A fitted model's guesses for possibly hypothetical materials (not first-principles results)

compound & method & adsorption energy of OH by RPBE [eV] \\
\hline
α2-Ti$_{3}$Al(10$\bar{1}$1) slab & ML-RPBE & -2.2 \\